Estimates, from a fitted model

Each compound, then its ML-estimated formation enthalpy [eV/atom]
LiTcO4 [I41/a]: -1.70
Li2BeCl4 [R-3]: -1.96
Nb2Ga: -0.27
Nd3BCo: -0.25
Sr3As2: -1.24
MgGa3: -0.12
RbH2BrO: -1.41
Ta3Ga2: -0.29